Task: estimate the ML-DFT (r2SCAN) result for Tb2Tl in P6_3/mmc.
Answer: unscreened plasma energy of free electrons 2.60 eV

Q: What does ML-DFT (r2SCAN) give for Ta3Mn4Si in P312?
A: The resistivity times mean free path along worst axis is 34.0 ×10⁻¹⁶ Ω m².

Q: What does ML-r2SCAN+rVV10 shifted to the HSE06 gap give for K2[B(OH)3](C2O4) in Pnma?
A: The onset of direct absorption at 1 per μm is 6.33 eV.

Q: What does ML-r2SCAN+rVV10 give for Ta2GeH5Se5O10 in Pnma?
A: The distance to the next valence band is 0.002 eV.

Q: What does ML-r2SCAN+rVV10 give for Ra2SiTe2S2 in P2_1/m?
A: The Young's modulus is 38.4 GPa.

Q: What does ML-DFT (r2SCAN) give for GdHg3 in Pm-3m (remark: probably metallic, and in good metals electrons carry most of the heat)?
A: The minimum lattice thermal conductivity is 0.335 W/(m K).

Q: What does ML-r2SCAN+rVV10 shifted to the HSE06 gap give for Zn(NH3)2S4 in P2_1?
A: The onset of direct absorption at 1 per μm is 3.56 eV.

Q: What does ML-DFT (r2SCAN) give for FCuIn2Sn in Cmme?
A: The resistivity times mean free path is 14.9 ×10⁻¹⁶ Ω m².

Task: estimate the ML-r2SCAN + spin-orbit coupling result for Tl2RbCr2Cl9 in P-3m1.
Answer: conduction spin splitting 0.0 meV

Task: estimate the ML-HSE06 + spin-orbit coupling result for the InAs–InGaSb (In content 6.25%) heterointerface, coherently strained to (110)-oriented InP.
Answer: predicted first layer's gap 0.349 eV

Q: What does ML-r2SCAN + spin-orbit coupling give for Ti3Ni4Bi4 in I-42m?
A: The valence spin splitting coefficient α is 0.3790 eV Å.

Q: What does ML-hybrid DFT (HSE06) give for Ta2AgAs3S2O16 in P1?
A: The predicted band gap with spin-orbit coupling is 3.79 eV.